formula	space group	case	method	migration barrier [eV]
Zr2NiIr	Amm2	Ir vacancy diffusion, path: the easiest	ML-r2SCAN on a learned potential's paths	1.84
Ba2CoSbO6	C2/m	O vacancy diffusion, ion charge: -2, path: the easiest	ML-r2SCAN+U on a learned potential's paths	0.84